{"formula": "Cd2GeP4Si", "sg": "I-4", "xc": "ML-r²SCAN", "predicted lowest direct bandgap including spin-orbit interaction [eV]": 1.67}
{"formula": "C6H18I4N2Pb", "sg": "P2_1/c", "xc": "ML-HSE06", "predicted lowest direct bandgap including spin-orbit interaction [eV]": 2.00}
{"formula": "Rb3CsCe2S6", "sg": "C2/m", "xc": "ML-HSE06", "predicted lowest direct bandgap including spin-orbit interaction [eV]": 2.25}
{"formula": "MgZn3SiB6As2", "sg": "P63mc", "xc": "ML-GW (G0W0@r2SCAN)", "predicted lowest direct bandgap including spin-orbit interaction [eV]": 1.74}
{"formula": "Cs2TlCd2F7", "sg": "I4/mmm", "xc": "ML-r²SCAN", "predicted lowest direct bandgap including spin-orbit interaction [eV]": 4.88}
{"formula": "Ba2ThTiN4", "sg": "P4mm", "xc": "ML-HSE06", "predicted lowest direct bandgap including spin-orbit interaction [eV]": 1.66}
{"formula": "RbAuSe2", "sg": "P4/mbm", "xc": "ML-r2SCAN+rVV10", "predicted lowest direct bandgap including spin-orbit interaction [eV]": 1.40}
{"formula": "GeHg4O2Te6", "sg": "P1", "xc": "ML-HSE06", "predicted lowest direct bandgap including spin-orbit interaction [eV]": 0.93}
{"formula": "AgLa2S3", "sg": "P-1", "xc": "ML-HSE06", "predicted lowest direct bandgap including spin-orbit interaction [eV]": 1.36}
{"formula": "Br6PaRb", "sg": "R-3m", "xc": "ML-r2SCAN+rVV10", "predicted lowest direct bandgap including spin-orbit interaction [eV]": 1.90}
{"formula": "AgGe2AsS6", "sg": "C2/c", "xc": "ML-r2SCAN+rVV10", "predicted lowest direct bandgap including spin-orbit interaction [eV]": 1.60}
{"formula": "C8H8O14P2Mg4", "sg": "P2_1/c", "xc": "ML-HSE06", "predicted lowest direct bandgap including spin-orbit interaction [eV]": 5.20}
{"formula": "RbAgLaCl5", "sg": "C2/c", "xc": "ML-r2SCAN+rVV10", "predicted lowest direct bandgap including spin-orbit interaction [eV]": 3.85}
{"formula": "C9H12N4O", "sg": "P-1", "xc": "ML-r2SCAN+rVV10", "predicted lowest direct bandgap including spin-orbit interaction [eV]": 3.31}
{"formula": "NaRbI2", "sg": "R-3m", "xc": "ML-r2SCAN+rVV10", "predicted lowest direct bandgap including spin-orbit interaction [eV]": 4.06}
{"formula": "AgSe2Y", "sg": "R-3m", "xc": "ML-HSE06", "predicted lowest direct bandgap including spin-orbit interaction [eV]": 2.82}